{"formula": "CaFe2(SO4)2F2", "sg": "P-1", "xc": "ML-r2SCAN+U", "remark": "without LO-TO splitting", "highest phonon wavenumber at q = 0 (without LO–TO splitting) [cm-1]": 1193}
{"formula": "Ra2Sr4Ta6O21", "sg": "P-1", "xc": "ML-r²SCAN", "remark": "without LO-TO splitting", "highest phonon wavenumber at q = 0 (without LO–TO splitting) [cm-1]": 889}
{"formula": "FeVO4", "sg": "Cm", "xc": "ML-r2SCAN+U", "remark": "without LO-TO splitting", "highest phonon wavenumber at q = 0 (without LO–TO splitting) [cm-1]": 897}
{"formula": "Ba2Se3P", "sg": "P1", "xc": "ML-r2SCAN+rVV10", "remark": "without LO-TO splitting", "highest phonon wavenumber at q = 0 (without LO–TO splitting) [cm-1]": 457}
{"formula": "cubic Laves phase YNi2", "xc": "ML-r²SCAN", "remark": "without LO-TO splitting", "highest phonon wavenumber at q = 0 (without LO–TO splitting) [cm-1]": 253}
{"formula": "CoPuFeMoO6", "sg": "Pc", "xc": "ML-r2SCAN+U", "remark": "without LO-TO splitting", "highest phonon wavenumber at q = 0 (without LO–TO splitting) [cm-1]": 699}
{"formula": "NbO", "sg": "Pm-3m", "xc": "ML-r²SCAN", "remark": "without LO-TO splitting", "highest phonon wavenumber at q = 0 (without LO–TO splitting) [cm-1]": 479}
{"formula": "Sr2GeRhF12", "sg": "Aea2", "xc": "ML-PBEsol+U", "remark": "without LO-TO splitting", "highest phonon wavenumber at q = 0 (without LO–TO splitting) [cm-1]": 691}
{"formula": "Ba3Mg3MoN6", "sg": "P31", "xc": "ML-r²SCAN", "remark": "without LO-TO splitting", "highest phonon wavenumber at q = 0 (without LO–TO splitting) [cm-1]": 797}
{"formula": "Mo11CoSi24", "sg": "P1", "xc": "ML-r²SCAN", "remark": "without LO-TO splitting", "highest phonon wavenumber at q = 0 (without LO–TO splitting) [cm-1]": 457}
{"formula": "Cs2Pd(IO3)6", "sg": "R-3", "xc": "ML-r²SCAN", "remark": "without LO-TO splitting", "highest phonon wavenumber at q = 0 (without LO–TO splitting) [cm-1]": 822}
{"formula": "Ba6S5F", "sg": "C2/m", "xc": "ML-r²SCAN", "remark": "without LO-TO splitting", "highest phonon wavenumber at q = 0 (without LO–TO splitting) [cm-1]": 222}
{"formula": "MgZr3N", "sg": "Pm-3m", "xc": "ML-r²SCAN", "remark": "without LO-TO splitting", "highest phonon wavenumber at q = 0 (without LO–TO splitting) [cm-1]": 524}
{"formula": "CrVO2(OH)2", "sg": "Pmn21", "xc": "ML-r²SCAN", "remark": "without LO-TO splitting", "highest phonon wavenumber at q = 0 (without LO–TO splitting) [cm-1]": 2782}
{"formula": "Sn3Al2Si3O12", "sg": "Ia-3d", "xc": "ML-r2SCAN+U", "remark": "without LO-TO splitting", "highest phonon wavenumber at q = 0 (without LO–TO splitting) [cm-1]": 999}
{"formula": "CsRbRh10S16", "sg": "C2/m", "xc": "ML-r²SCAN", "remark": "without LO-TO splitting", "highest phonon wavenumber at q = 0 (without LO–TO splitting) [cm-1]": 407}